Machine-learning estimates, not calculations

* wurtzite GaN, N_i–F_N center: ML-predicted HSE06 association energy (> 0 is attractive) for (F_N-N_i) (q = +2) from F_N (q = +2) + N_i (q = 0) 0.75 eV
* θ-Al2O3, Y_Al–Si_Al center: ML-estimated HSE06 association energy (> 0 is attractive) for (Si_Al-Y_Al) (q = +1) from Si_Al (q = +1) + Y_Al (q = 0) 0.14 eV
* h-BN, Si_N–Cl_N center: surrogate HSE06 association energy (> 0 is attractive) for (Cl_N-Si_N) (q = +3) from Cl_N (q = +2) + Si_N (q = +1) -1.2 eV
* ordered Hf0.5Zr0.5O2 (Pc), Sc_Hf–Na_Hf center, an ordered alloy: ML-HSE06 association energy (> 0 is attractive) for (Na_Hf-Sc_Hf) (q = -1) from Na_Hf (q = 0) + Sc_Hf (q = -1) 0.53 eV
* zincite (ZnO), Cr_i–Ta_Zn center: surrogate HSE06 association energy (> 0 is attractive) for (Ta_Zn-Cr_i) (q = +2) from Ta_Zn (q = +1) + Cr_i (q = +1) 0.32 eV
* hexagonal La2O3 (P-3m1), Na on La's site next to interstitial Fe: ML-predicted HSE06 association energy (> 0 is attractive) for (Na_La-Fe_i) (q = +2) from Na_La (q = -1) + Fe_i (q = +3) 2 eV
* HfO2 (Pca21), Nb on Hf's site next to Y on Hf's site: ML-predicted HSE06 association energy (> 0 is attractive) for Fermi energy at mid-gap 0.28 eV
* 4H-SiC, Sb_Si–B_Si center: ML-predicted HSE06 association energy (> 0 is attractive) for Fermi energy at the conduction band edge 0.62 eV